amorphous Ge27Sn8Se23Te42 / ML-r2SCAN+rVV10 (remark: a learned potential made the glass) / Young modulus 21.8 GPa
amorphous Mg33As24S25Te18 / ML-r2SCAN+rVV10 (remark: a learned potential made the glass) / Young modulus 39.0 GPa
Sn0.83Mg0.17O1.83 glass / ML-r2SCAN+rVV10 (remark: a learned potential made the glass) / Young modulus 129 GPa
Pb0.43Te0.39As0.18 glass / ML-r2SCAN+rVV10 (remark: a learned potential made the glass) / Young modulus 24.0 GPa
Al0.44Sn0.33Zn0.23O1.55 glass / ML-r2SCAN+rVV10 (remark: a learned potential made the glass) / Young modulus 134 GPa
non-crystalline W0.76Pt0.24 / ML-r²SCAN (remark: a learned potential made the glass; the modulus is about 15% above a fully relaxed glass's) / Young modulus 208 GPa
lanthanum zirconium hafnium oxynitride glass (La0.43Zr0.43Hf0.14O1.654N0.087) / ML-r2SCAN+rVV10 (remark: a learned potential made the glass) / Young modulus 107 GPa
amorphous W96Ti4 oxide / ML-r2SCAN+rVV10 (remark: a learned potential made the glass) / Young modulus 40.0 GPa
amorphous Si46Na31Al23 oxide / ML-r2SCAN+rVV10 (remark: a learned potential made the glass) / Young modulus 61 GPa
Te0.45S0.33P0.22 glass / ML-r2SCAN+rVV10 (remark: a learned potential made the glass) / Young modulus 17.2 GPa
Te0.75Ti0.15Zr0.1Ox glass / ML-r2SCAN+rVV10 (remark: a learned potential made the glass) / Young modulus 53 GPa
amorphous Si58Ti26La9Sr7 oxide / ML-r2SCAN+rVV10 (remark: a learned potential made the glass) / Young modulus 71 GPa
Hf0.5Ba0.37Sc0.13O1.56 glass / ML-r2SCAN+rVV10 (remark: a learned potential made the glass) / Young modulus 79 GPa
Zn0.57Sn0.36Ta0.07O1.47 glass / ML-r2SCAN+rVV10 (remark: a learned potential made the glass) / Young modulus 111 GPa
Te0.48Sb0.29Ag0.23 glass / ML-r2SCAN+rVV10 (remark: a learned potential made the glass) / Young modulus 28.9 GPa
Nb0.72Ga0.28O2.22 glass / ML-r2SCAN+rVV10 (remark: a learned potential made the glass) / Young modulus 69 GPa
amorphous Hf41Si29La22Zr8 oxide / ML-r2SCAN+rVV10 (remark: a learned potential made the glass) / Young modulus 101 GPa
non-crystalline Fe0.39Ni0.38B0.13Hf0.1 / ML-r²SCAN (remark: a learned potential made the glass; the modulus is about 15% above a fully relaxed glass's) / Young modulus 137 GPa
amorphous Hf60Co24Ti16 oxynitride with 34% N / ML-r2SCAN+rVV10 (remark: a learned potential made the glass) / Young modulus 150 GPa
Ta0.86Si0.14O2.43 glass / ML-r2SCAN+rVV10 (remark: a learned potential made the glass) / Young modulus 87 GPa
S0.46Ge0.33Te0.15Sb0.06 glass / ML-r2SCAN+rVV10 (remark: a learned potential made the glass) / Young modulus 22.0 GPa
non-crystalline Fe0.69B0.21Si0.1 / ML-r²SCAN (remark: a learned potential made the glass; the modulus is about 15% above a fully relaxed glass's) / Young modulus 184 GPa
amorphous Co56B22Hf22 / ML-r²SCAN (remark: a learned potential made the glass; the modulus is about 15% above a fully relaxed glass's) / Young modulus 171 GPa
non-crystalline Co0.61Ta0.26Zr0.13 / ML-r²SCAN (remark: a learned potential made the glass; the modulus is about 15% above a fully relaxed glass's) / Young modulus 141 GPa